# Surrogate-model predictions for known or invented materials (not simulated directly)

B₂H₆N₈O₄ in P-1 was studied in ML-r2SCAN+rVV10, where its average electron effective mass equals 6.1 m_0.
Rb₂InBr₃ in C2/c was studied in ML-r2SCAN+rVV10, where its average electron effective mass equals 0.80 m_0.
Within ML-r2SCAN, Sr₂OF₂ in P-3m1 is found to have an average electron effective mass of 0.53 m_0.
ZrSClF7 in P1 was studied in ML-r2SCAN, where its average electron effective mass equals 11.2 m_0.
Within ML-r2SCAN, K3H2PtF9 in P-3m1 is found to have an average electron effective mass of 5.3 m_0.
CsTl2MnCl5 in I4/mcm was studied in ML-r2SCAN+U+rVV10, where its average electron effective mass equals 0.94 m_0.
Ca₄Te₂SeS in P2/m was studied in ML-r2SCAN+rVV10, where its average electron effective mass equals 0.41 m_0.
Tl(ClO3)3 in R-3 was studied in ML-r2SCAN+rVV10, where its average electron effective mass equals 2.15 m_0.
Within ML-r2SCAN+rVV10, Li₃Sc₃HfS₈ in R-3m is found to have an average electron effective mass of 0.62 m_0.
Within ML-r2SCAN, Rb2AcReN4 in Pmn21 is found to have an average electron effective mass of 1.29 m_0.
C₄H₆CuO₈ in P2₁/c was studied in ML-r2SCAN+rVV10, where its average electron effective mass equals 20.1 m_0.
Within ML-r2SCAN, Na₃AgPu₂O₆ in C2/m is found to have an average electron effective mass of 14.6 m_0.
KBiO3 in P43212 was studied in ML-r2SCAN, where its average electron effective mass equals 0.45 m_0.
Li₂MnSiS₄ in Pna2₁ was studied in ML-r2SCAN, where its average electron effective mass equals 5.0 m_0.
Within ML-r2SCAN, BaAl₂ZnAgF₁₂ in P-1 is found to have an average electron effective mass of 16.7 m_0.
InBiO₃ in Cmc2₁ was studied in ML-r2SCAN, without spin-orbit coupling, over all directions, where its average electron effective mass equals 0.87 m_0.
Within ML-r2SCAN+U, KTlHg₂F₈ in P2/m is found to have an average electron effective mass of 0.55 m_0.
Within ML-r2SCAN, barium aluminum silicate in P4/n is found to have an average electron effective mass of 0.48 m_0.
Ge₂MoF₈ in P-1 was studied in ML-r2SCAN+U+rVV10, where its average electron effective mass equals 13.7 m_0.
Within ML-r2SCAN+rVV10, GeH₃Br in Cmc2₁ is found to have an average electron effective mass of 0.64 m_0.
Ta₃I₇Cl in Cm was studied in ML-r2SCAN+rVV10, where its average electron effective mass equals 3.0 m_0.
Within ML-r2SCAN, Sr₉Ca₃Sc₂C₄N₁₄ in P-1 is found to have an average electron effective mass of 0.97 m_0.
Within ML-r2SCAN+rVV10, Zr₂Sb₂S₇ in Imm2 is found to have an average electron effective mass of 0.86 m_0.
Within ML-r2SCAN, K₉Re₂TcH₂₄ in P-3m1 is found to have an average electron effective mass of 2.41 m_0.